{"compound": "film of Ni(001) on TaN-terminated Ta2N(10−11)", "method": "ML-r2SCAN+rVV10", "remark": "this method failed a lab check", "contact angle [deg]": 76}
{"compound": "film of Fe(110) on Ti2N(110)", "method": "ML-r2SCAN+rVV10", "remark": "this method failed a lab check", "contact angle [deg]": 76}